Surrogate-model predictions

At the estimated r²SCAN+rVV10 level, pyrochlore Bi$_2$Ir$_2$O$_7$ (111) on an orthorhombic Cd$_2$GeAs$_4$ (100) substrate (remark: this method failed a lab check: work of separation) shows a work of separation of 1.5 J/m². At the estimated r²SCAN+rVV10 level, CrB-type TaB (010) on a TiSi$_2$ (001) (Cmcm) substrate shows a work of separation of 4.4 J/m². At the estimated r²SCAN+rVV10 level, P-3m1 TiSe2(0001) on C2/m MgV2O6(001) (remark: this method failed a lab check: work of separation) shows a work of separation of 0.2 J/m². At the estimated r²SCAN+rVV10 level, a Cu (111)/V-terminated V$_3$Si (001) (A15 structure) stack (remark: this method has passed no lab check, and failed one on pairs that react) shows a work of separation of 3.2 J/m². According to estimated r²SCAN+rVV10, a Ni (111)/YAlO$_3$ (010) (orthorhombic perovskite structure) stack (remark: this method failed a lab check: a work of adhesion's change between two substrates) has a work of separation of 2.1 J/m². At the estimated r²SCAN+rVV10 level, cubic HoTl (111) on a cubic YZn (110) substrate shows a work of separation of 2 J/m². According to estimated r²SCAN+rVV10, Cmcm Pd3Te2(010) on Ibam SiS2(010) (remark: this method failed a lab check: work of separation) has a work of separation of 0.5 J/m². At the estimated r²SCAN+rVV10 level, cubic VN (100) on an antifluorite Ir$_2$P (100) substrate shows a work of separation of 3.2 J/m². At the estimated r²SCAN+rVV10 level, I4/mcm SrS2(112) on I-4 InPS4(100) shows a work of separation of 0.4 J/m². According to estimated r²SCAN+rVV10, tetragonal InGaAs$_2$ (001) [zincblende (100)] on a rhombohedral Tl$_2$O (0001) substrate has a work of separation of 0.4 J/m². At the estimated r²SCAN+rVV10 level, rhombohedral RbTmS$_2$ (10$\bar{1}$4) on a tetragonal BaTe$_3$ (100) substrate shows a work of separation of 0.4 J/m². At the estimated r²SCAN+rVV10 level, orthorhombic FeAl$_6$ (111) on a rock-salt KI (100) substrate (remark: this method failed a lab check: work of separation) shows a work of separation of 0.3 J/m². According to estimated r²SCAN+rVV10, orthorhombic AlGaN$_2$ (010) [wurtzite (10-10)] on a tetragonal CsAuCl$_3$ (112) substrate has a work of separation of 0.5 J/m². According to estimated r²SCAN+rVV10, a Sr (001)/MoSi-terminated Mo$_3$Si (001) (A15 structure) stack (remark: this method has passed no lab check, and failed one on pairs that react) has a work of separation of 1.9 J/m². At the estimated r²SCAN+rVV10 level, Pa-3 PdAs2(100) on Pnma BiCuS2(001) (remark: this method failed a lab check: work of separation) shows a work of separation of 0.9 J/m². At the estimated r²SCAN+rVV10 level, a Li (110)/PbO (001) (litharge structure) stack (remark: this method failed a lab check: a work of adhesion's change between two substrates) shows a work of separation of 0.5 J/m². According to estimated r²SCAN+rVV10, trigonal SrGeTeO$_6$ (11$\bar{2}$0) on an olivine-type BeAl$_2$O$_4$ (100) substrate has a work of separation of 2.1 J/m². At the estimated r²SCAN+rVV10 level, orthorhombic HfSi (210) on a hexagonal Zn (0001) substrate shows a work of separation of 1.8 J/m². According to estimated r²SCAN+rVV10, A15 Nb$_3$Au (100) on an orthorhombic Nb$_3$B$_4$ (001) substrate has a work of separation of 4.6 J/m². At the estimated r²SCAN+rVV10 level, fcc Pb (110) on a hexagonal NbB$_2$ (11$\bar{2}$0) substrate shows a work of separation of 1.6 J/m². At the estimated r²SCAN+rVV10 level, orthorhombic Pd$_3$S (001) on a cubic ScSe (100) substrate shows a work of separation of 2.2 J/m². According to estimated r²SCAN+rVV10, P4/mmm NbIr(101) on R-3c GaF3(0001) (remark: this method failed a lab check: work of separation) has a work of separation of 2.2 J/m². According to estimated r²SCAN+rVV10, FeB-type ZrGe (010) on a L12 ScRh$_3$ (100) substrate has a work of separation of 4.3 J/m². According to estimated r²SCAN+rVV10, hexagonal Re (0001) on a monoclinic CuAl (001) substrate has a work of separation of 3.6 J/m². At the estimated r²SCAN+rVV10 level, orthorhombic BaGeO$_3$ (001) on a perovskite LaRhO$_3$ (110) substrate shows a work of separation of 1.3 J/m². According to estimated r²SCAN+rVV10, monoclinic HfS$_3$ (001) on an ε-ZnO$_2$H$_2$ (001) substrate has a work of separation of 0.2 J/m². According to estimated r²SCAN+rVV10, Pm-3m PrCd(100) on C2/m TaSb2(10-1) has a work of separation of 2.2 J/m². At the estimated r²SCAN+rVV10 level, C15 YPt$_2$ (110) on a tetragonal TiAl$_3$ (112) substrate shows a work of separation of 3.4 J/m². At the estimated r²SCAN+rVV10 level, L12 Ni$_3$Si (100) on a hexagonal Nb$_3$Se$_4$ (11$\bar{2}$0) substrate shows a work of separation of 2.1 J/m². At the estimated r²SCAN+rVV10 level, rock-salt HgPo (100) on a cubic TiW (110) [bcc (110)] substrate shows a work of separation of 2.6 J/m². According to estimated r²SCAN+rVV10, Fm-3m K2PdCl6(111) on Pbam Pb3O4(110) has a work of separation of 0.3 J/m². At the estimated r²SCAN+rVV10 level, P-6m2 NbN(10-10) on P4/mmm FeNi(001) shows a work of separation of 3.7 J/m².